* Al2SiTe [I-42d], N on Te's site: ML-r2SCAN+rVV10 with HSE06 band edges (remark: further charges may be stable) (-/0) acceptor level above the valence band 0.0 eV
* MnTiO4 (manganese titanium oxide) [Cmmm, no. 65], neutral oxygen monovacancy (V_{O}), O-rich: ML-r2SCAN energy of formation 2.5 eV
* cubic perovskite LaGaO3, (211) slab: ML-r2SCAN ionisation energy 6.5 eV
* Ho on AlGaSb2(001): ML-r2SCAN interfacial energy γ -2.2 J/m2